# Estimates from a network trained on simulations for possibly hypothetical materials

- Lu$_{2}$Zn$_{3}$Si (Pmc2$_{1}$): ML-r2SCAN meta-GGA estimated band gap 0.00 eV
- SrAcMgTaTeO$_{9}$ (Pc): ML-r2SCAN meta-GGA high-frequency relative permittivity 3.91
- Zn3NiIr5Au3 (R-3m): ML-r2SCAN meta-GGA B$_{0}$ 213 GPa
- MgBe$_{4}$Te$_{5}$(1 0 0) surface (Cmc2$_{1}$): ML-r2SCAN meta-GGA E$_{vac}$ − E$_{VBM}$ 5.77 eV
- SrMg$_{2}$Ni$_{2}$Ge$_{2}$ (R$\bar{3}$m): ML-r2SCAN meta-GGA shear modulus 44.5 GPa
- monolayer ZrNCl on Sb(0001): ML-r2SCAN+rVV10 unrelaxed work of adhesion 0.20 J m-2
- La2SbTe3 (P4/nmm): ML-r2SCAN+rVV10 shear modulus 29.8 GPa
- ordered Hg$_{0.25}$Zn$_{0.75}$Se (I$\bar{4}$2m), Hg and Zn on each other's sites, charge: 0: ML-r2SCAN meta-GGA formation energy of a pair of neighbouring anti-site defects 0.05 eV
- I41/amd ZrSiO4(100) on P4mm PbTiO3(100): ML-r2SCAN+rVV10 with HSE06 band edges valence band lineup (ZrSiO$_{4}$ measured from PbTiO$_{3}$) -1.44 eV
- FrRb$_{2}$As(1 1 0) surface (Cmcm): ML-r2SCAN meta-GGA E$_{vac}$ − E$_{VBM}$ 1.73 eV
- Mg$_{7}$Cd$_{7}$P$_{7}$S$_{2}$N$_{23}$ (Cmm2): ML-r2SCAN meta-GGA estimated band gap 2.22 eV
- Ga$_{2}$SeS$_{2}$ (Cc): ML-r2SCAN+rVV10 E$_{f}$ -0.76 eV atom⁻¹
- Zr2Bi (P63/mmc), (11-20) surface: ML-DFT (PBEsol) electron work function 3.90 eV
- Hg$_{2}$TlI (I4/mmm): ML-HSE06 hybrid DFT estimated band gap 0.10 eV
- Pm$\bar{3}$m VTc(110) deposited on P$\bar{3}$1m SrSb$_{2}$O$_{6}$(10$\bar{1}$1): ML-r2SCAN+rVV10 (remark: this method failed a lab check) work of separation 3.08 J m-2
- ZnSiS$_{3}$ (P2$_{1}$/c): ML-HSE06 hybrid DFT estimated band gap 3.80 eV